Estimates, from a fitted model

For each compound: ML-estimated elastic constant C44 [gigapascals]; ML-estimated Debye characteristic temperature [kelvin]; ML-estimated Young's modulus [GPa]
Ni$_{0.69}$Mn$_{0.31}$ is 117, 429, 196
Cu$_{0.97}$Au$_{0.03}$ is 75, 333, 129
Ba$_{1.812}$H$_{2.618}$Br$_{0.5}$Cl$_{0.5}$ (No. 164) is 19.0, 233, 46.2
Pr$_{2}$Ti$_{2}$O$_{7}$ (praseodymium titanate) is 75, 500, 218
Ca$_{5}$MnP is 16.3, 273, 37.9
TaNiGe (No. 194) is 92, 344, 220
Gd$_{3}$Al$_{5}$S$_{12}$ is 39.6, 356, 90
Hf$_{2}$TiO$_{6}$ is 92, 497, 248
Mn3As is 45.3, 336, 125
Al$_{1.6}$Fe$_{0.4}$O$_{3}$ is 118, 826, 300
SnP$_{2}$Rh$_{5}$ is 70, 300, 193
Ca$_{15}$CoIr$_{6}$ is 13.0, 207, 51
LiGa2P3O11 is 53, 566, 130
AlCo2 is 81, 473, 194
FeAg3I5 is 7.8, 113, 18.8
BrYO (No. 129) is 16.6, 266, 67
Al23Cu54Mn23 is 90, 344, 129
K$_{0.97}$Rb$_{0.03}$ is 1.77, 86.9, 2.41
EuBr$_{3}$ (europium(III) bromide) is 9.6, 149, 28.8
Mo$_{5}$Ti$_{3}$ is 47.9, 378, 169
Eu$_{0.8}$Sr$_{0.2}$ is 14.6, 119, 18.7
NiTe$_{22}$ (No. 227) is 19.8, 159, 40.2
Y$_{0.9}$Lu$_{0.1}$ is 25.3, 225, 63
NdFe4Ga8 (I4/mmm, tetragonal) is 48.3, 356, 153
Ti$_{3}$Pt$_{0.15}$Cu$_{0.85}$ is 55, 385, 160
GaO (gallium monoxide) is 33.7, 375, 102
CaBr is 13.0, 220, 36.5
Cu$_{3}$Sn$_{0.92}$Br$_{0.08}$ (No. 194) is 46.6, 291, 118
Nb3.28Ge0.72 is 83, 341, 212
Gd$_{4}$Mn$_{3}$Al$_{6}$O$_{18}$ is 109, 566, 228
LuSiB$_{2}$Ir$_{2}$ is 87, 338, 234
SrMgO2 is 78, 536, 175